# A fitted model's guesses for real and hypothetical materials (not calculations)

Zr₇NbMo (101̄7) (No. 146)
functional: ML-DFT-PBEsol
surface energy: 1.80 J/m²

KLi₂VO₄ (100) (No. 121)
functional: ML-DFT (r2SCAN)
surface energy: 0.60 J/m²

Mn₂Ni₈Ga₃Zn₂Si (201) (No. 99)
functional: ML-DFT (r2SCAN)
surface energy: 1.71 J/m²

GeBiSe₃ (21̄1̄6) (No. 148)
functional: ML-r2SCAN+rVV10
surface energy: 0.34 J/m²

K₃Na₂AlGe₂S₈ (201̄) (No. 5)
functional: ML-DFT (r2SCAN)
surface energy: 0.25 J/m²

V₃Mn₂Ni (102) (No. 123)
functional: ML-DFT (r2SCAN)
surface energy: 2.36 J/m²

YScNb₅Ga₁₂Ni₅ (001) (No. 12)
functional: ML-DFT (r2SCAN)
surface energy: 1.67 J/m²

Cs₂NaLiSe₂ (110) (No. 72)
functional: ML-DFT (r2SCAN)
surface energy: 0.25 J/m²